Predictions of a model fitted to DFT for materials that may not exist (not calculations).

At the ML-r2SCAN meta-GGA level, V12Zn4GaPd3 (Cm) shows an estimated bandgap energy of 0.00 eV.
According to ML-DD-RSH-CAM, nitrogen at the sulfur position (NS) in BPS4 (I222) (remark: further charges may be stable) has an E(0/1−) - E_VBM of 1.61 eV.
At the ML-r²SCAN+rVV10 with HSE06 band edges level, Th(111) deposited on cubic HfO2(111) (remark: this method failed a lab check) shows a ΦBn of 1.08 eV.
At the ML-r²SCAN+rVV10 level, RbNaTiAs2S4 (C2) shows a lattice contribution to the thermal conductivity at 300 K (directional average, single isotope per element, r2SCAN + BTE) of 0.68 W/(m K).
At the ML-DD-RSH-CAM level, a vacancy on the sulfur sublattice (VS) in Mo2O3S (P3m1) (remark: further charges may be stable) shows an E(0/1−) - E_VBM of 1.36 eV.
At the ML-r²SCAN+rVV10 level, the rhombohedral trifluoride-type AlF3(10−10)/Pt3Sn(111) interface (remark: this method failed a lab check) shows a reversible work per unit area to separate the interface into two free surfaces of 0.23 J m-2.
At the ML model of a dielectric-dependent hybrid+SOC level, β-Ga1.75In0.25O3/β-Al1.25In0.25Ga0.5O3 on β-Al0.75Ga1.25O3(001) (remark: this method failed a lab check) shows a valence band offset ΔEv (positive if lower in β-Al1.25In0.25Ga0.5O3) of 0.25 eV.
According to ML-r²SCAN+rVV10 with HSE06 band edges, P63/mmc MnTe(11-20) on P21/c Bi2O3(010) has a valence band offset ΔEv (positive if lower in Bi2O3) of 2.13 eV.